orthorhombic Ti3B4(001) grown on tetragonal Ba3In2O6(001) | ML-r2SCAN+rVV10 (remark: this method failed a lab check) | work of separation: 1.93 J m⁻²
I4/mcm TiSb2(110) on R-3m Sr3V2O8(0001) | ML-r2SCAN+rVV10 (remark: this method failed a lab check) | work of separation: 0.70 J m⁻²
tetragonal NbP(001) grown on cubic La2O3(110) | ML-r2SCAN+rVV10 (remark: this method failed a lab check) | work of separation: 1.72 J m⁻²
cubic Li2Se(110) grown on tetragonal CoGa3(001) | ML-r2SCAN+rVV10 (remark: this method failed a lab check) | work of separation: 0.97 J m⁻²
Imm2 Cu2SnTe3(010) on P42/nmc HfO2(001) | ML-r2SCAN+rVV10 (remark: this method failed a lab check) | work of separation: 0.30 J m⁻²
rhombohedral NaScO2(0001) grown on rhombohedral HgIn(01-12) | ML-r2SCAN+rVV10 (remark: this method failed a lab check) | work of separation: 0.63 J m⁻²
tetragonal Cu2WS4(001) grown on cubic Ge(100) | ML-r2SCAN+rVV10 (remark: this method failed a lab check) | work of separation: 0.46 J m⁻²
monoclinic Bi2In4S9(100) grown on cubic SrO(100) | ML-r2SCAN+rVV10 (remark: this method failed a lab check) | work of separation: 0.40 J m⁻²
cubic CsCl(110) grown on cubic LaAlO3(110) | ML-r2SCAN+rVV10 (remark: this method failed a lab check) | work of separation: 0.56 J m⁻²
cubic Ir(100) grown on β-BaO2H2(001) | ML-r2SCAN+rVV10 (remark: this method failed a lab check) | work of separation: 1.16 J m⁻²
orthorhombic PtSi(011) grown on trigonal ZrSe2(0001) | ML-r2SCAN+rVV10 (remark: this method failed a lab check) | work of separation: 0.62 J m⁻²
monoclinic CuAl(10-1) grown on cubic MgAl2O4(111) | ML-r2SCAN+rVV10 (remark: this method failed a lab check) | work of separation: 2.84 J m⁻²
tetragonal W5Si3(110) grown on orthorhombic Y3Ge5(001) | ML-r2SCAN+rVV10 (remark: this method failed a lab check) | work of separation: 3.12 J m⁻²
cubic GaP(110) grown on cubic MgSe2(110) | ML-r2SCAN+rVV10 (remark: this method failed a lab check) | work of separation: 0.88 J m⁻²
tetragonal Ni2B(101) grown on tetragonal HfH2(101) | ML-r2SCAN+rVV10 (remark: this method failed a lab check) | work of separation: 3.62 J m⁻²
fcc Pd(111) grown on cubic TaC(100) | ML-r2SCAN+rVV10 (remark: this method failed a lab check) | work of separation: 3.27 J m⁻²